Q: What does ML-r2SCAN meta-GGA give for Pt5CuCo4 in P4/mmm?
A: The volume per atom is 13.3 Å³/atom.

Task: estimate the ML-r2SCAN+U and HSE06 result for CrTcLaSr3O8 in Amm2.
Answer: max. energy harvesting FoM 0.65 GPa

Task: estimate the ML-r2SCAN+rVV10 result for TiW(100) [bcc (100)] on top of Au(100), coincidence cell 3.
Answer: Φ(film) − Φ(substrate) -1.34 eV

Task: estimate the ML-r2SCAN with spin–orbit coupling result for Ra3Ca6Si4TeO20 in C2/m.
Answer: linear-in-k valence-band spin-splitting parameter 0.0000 eV Å

Task: estimate the ML-r2SCAN+U result for OsCrSr2O6 in P4/nnc.
Answer: vibrational free energy at 50 K 61.1 meV atom⁻¹

Q: What does ML-r2SCAN meta-GGA give for Ga2MnSrO6 in R3?
A: The energy distance to the next-lowest conduction band with the same spin orientation is 0.12 eV.

Q: What does ML-r2SCAN meta-GGA give for NaTiS2O8 in P-1?
A: The DOS effective mass m_d* of the conduction band is 13.3 m_e.

Task: estimate the ML-r2SCAN with HSE06 band edges result for antisite Nb on the Mg sublattice (Nb_Mg) in Nb2Mg4O9 in P6_3/m (at the allowed chemical potentials that minimize its formation energy) (remark: further charges may be stable).
Answer: defect formation energy ΔH_D,q (q = +2, E_F = E_V) -6.05 eV